Task: estimate the ML-HSE06+SOC result for In0.625Ga0.375As0.5P0.5/In0.0625Al0.25Ga0.6875As on AlAs0.0625P0.9375(001) (remark: this method failed a lab check).
Answer: ΔE_c (second layer relative to the first layer) 0.36 eV

Task: estimate the ML-HSE06+SOC result for the junction between In₀.₄₃₇₅Ga₀.₅₆₂₅As₀.₁₈₇₅P₀.₈₁₂₅ and InP₀.₆₂₅As₀.₃₇₅ grown on GaSb(001) (remark: this method failed a lab check).
Answer: ΔE_c (second layer relative to the first layer) -0.13 eV

Q: What does ML-HSE06+SOC give for the junction between Cd₀.₁₈₇₅Zn₀.₈₁₂₅Se and Al₀.₂₅Ga₀.₇₅As₀.₈₁₂₅P₀.₁₈₇₅ grown on GaAs(110) (remark: this method failed a lab check)?
A: The ΔE_c (second layer relative to the first layer) is 0.36 eV.

Q: What does ML-HSE06+SOC give for the junction between In₀.₃₁₂₅Ga₀.₆₈₇₅As₀.₇₅P₀.₂₅ and GaAs grown on GaAs(001) (remark: this method failed a lab check)?
A: The ΔE_c (second layer relative to the first layer) is 0.15 eV.

Q: What does ML-HSE06+SOC give for the junction between AlAs and Al₀.₀₆₂₅Ga₀.₉₃₇₅As₀.₈₁₂₅P₀.₁₈₇₅ grown on GaAs(110) (remark: this method failed a lab check)?
A: The ΔE_c (second layer relative to the first layer) is 0.02 eV.

Task: estimate the ML-HSE06+SOC result for the junction between In₀.₈₇₅Ga₀.₁₂₅As₀.₁₈₇₅P₀.₈₁₂₅ and MgSe grown on InAs(001) (remark: this method failed a lab check).
Answer: ΔE_c (second layer relative to the first layer) 1.00 eV

Q: What does ML-HSE06+SOC give for the junction between In₀.₈₁₂₅Al₀.₁₈₇₅As₀.₆₂₅P₀.₃₇₅ and MgS₀.₁₂₅Se₀.₇₅Te₀.₁₂₅ grown on InP(001) (remark: this method failed a lab check)?
A: The ΔE_c (second layer relative to the first layer) is 0.76 eV.

Q: What does ML-HSE06+SOC give for the junction between In₀.₆₂₅Ga₀.₃₇₅As₀.₉₃₇₅Sb₀.₀₆₂₅ and Cd₀.₈₁₂₅Hg₀.₁₈₇₅S grown on In₀.₂₅Al₀.₇₅As(001) (remark: this method failed a lab check)?
A: The ΔE_c (second layer relative to the first layer) is -0.13 eV.

Q: What does ML-HSE06+SOC give for the junction between Cd₀.₃₇₅Hg₀.₆₂₅S and Al₀.₄₃₇₅In₀.₅₆₂₅P grown on GaAs(001) (remark: this method failed a lab check)?
A: The ΔE_c (second layer relative to the first layer) is 1.38 eV.

Task: estimate the ML-HSE06+SOC result for the junction between InSb₀.₁₂₅As₀.₈₇₅ and In₀.₈₁₂₅Ga₀.₁₈₇₅P₀.₆₈₇₅Sb₀.₃₁₂₅ grown on In₀.₈₇₅Al₀.₁₂₅As(110) (remark: this method failed a lab check).
Answer: ΔE_c (second layer relative to the first layer) 0.33 eV

Q: What does ML-HSE06+SOC give for the junction between In₀.₆₂₅Ga₀.₃₇₅As₀.₅₆₂₅P₀.₄₃₇₅ and In₀.₆₈₇₅Al₀.₂₅Ga₀.₀₆₂₅As₀.₅P₀.₅ grown on In₀.₆₈₇₅Ga₀.₃₁₂₅Sb(001) (remark: this method failed a lab check)?
A: The ΔE_c (second layer relative to the first layer) is 0.32 eV.

Q: What does ML-HSE06+SOC give for AlAs0.3125Sb0.6875/GaAs0.1875P0.8125 on GaSb(001) (remark: this method failed a lab check)?
A: The ΔE_c (second layer relative to the first layer) is -0.80 eV.

Q: What does ML-HSE06+SOC give for In0.375Ga0.625As/GaAs0.25Sb0.75 on AlP0.5Sb0.5(110) (remark: this method failed a lab check)?
A: The ΔE_c (second layer relative to the first layer) is 0.59 eV.

Task: estimate the ML-HSE06+SOC result for the junction between Al₀.₆₈₇₅In₀.₃₁₂₅N and Ga₀.₄₃₇₅Al₀.₅₆₂₅N grown on GaN(0001) (remark: this method failed a lab check).
Answer: ΔE_c (second layer relative to the first layer) 0.90 eV

Q: What does ML-HSE06+SOC give for the junction between In₀.₂₅Ga₀.₇₅As₀.₆₈₇₅Sb₀.₃₁₂₅ and In₀.₆₂₅Ga₀.₃₇₅As₀.₅Sb₀.₅ grown on GaSb(001) (remark: this method failed a lab check)?
A: The ΔE_c (second layer relative to the first layer) is 0.09 eV.

Task: estimate the ML-HSE06+SOC result for the junction between Ge₀.₄₀₆₂₅Si₀.₅₉₃₇₅ and Si₀.₇₈₁₂₅Ge₀.₁₂₅Sn₀.₀₉₃₇₅ grown on Si₀.₅Ge₀.₅(001) (remark: this method failed a lab check).
Answer: ΔE_c (second layer relative to the first layer) -0.05 eV

Task: estimate the ML-HSE06+SOC result for the junction between GaSb₀.₅As₀.₅ and Mg₀.₇₅Zn₀.₂₅Se grown on GaAs(110) (remark: this method failed a lab check).
Answer: ΔE_c (second layer relative to the first layer) 0.20 eV

Q: What does ML-HSE06+SOC give for the junction between In₀.₁₈₇₅Ga₀.₈₁₂₅As₀.₈₇₅P₀.₁₂₅ and In₀.₂₅Al₀.₇₅As₀.₃₇₅Sb₀.₆₂₅ grown on AlP₀.₀₆₂₅Sb₀.₉₃₇₅(001) (remark: this method failed a lab check)?
A: The ΔE_c (second layer relative to the first layer) is 1.12 eV.

Q: What does ML-HSE06+SOC give for the junction between AlSb₀.₃₇₅As₀.₆₂₅ and In₀.₁₈₇₅Al₀.₈₁₂₅As₀.₅₆₂₅Sb₀.₄₃₇₅ grown on InP(001) (remark: this method failed a lab check)?
A: The ΔE_c (second layer relative to the first layer) is 0.15 eV.

Q: What does ML-HSE06+SOC give for the junction between In₀.₅Ga₀.₅As₀.₅₆₂₅P₀.₄₃₇₅ and Ge grown on GaAs(001) (remark: this method failed a lab check)?
A: The ΔE_c (second layer relative to the first layer) is 0.10 eV.

Q: What does ML-HSE06+SOC give for ZnTe/In0.0625Al0.9375As0.9375Sb0.0625 on InAs(110) (remark: this method failed a lab check)?
A: The ΔE_c (second layer relative to the first layer) is -0.68 eV.

Q: What does ML-HSE06+SOC give for the junction between InN and Ge grown on Zn₀.₇₅Cd₀.₂₅Se(001) (remark: this method failed a lab check)?
A: The ΔE_c (second layer relative to the first layer) is 0.70 eV.

Q: What does ML-HSE06+SOC give for the junction between InAs and InP₀.₆₂₅As₀.₃₇₅ grown on In₀.₅Ga₀.₅As(001) (remark: this method failed a lab check)?
A: The ΔE_c (second layer relative to the first layer) is 0.30 eV.

Task: estimate the ML-HSE06+SOC result for the junction between Ga₀.₀₆₂₅In₀.₉₃₇₅As and AlSb₀.₇₅As₀.₂₅ grown on InP(001) (remark: this method failed a lab check).
Answer: ΔE_c (second layer relative to the first layer) 1.06 eV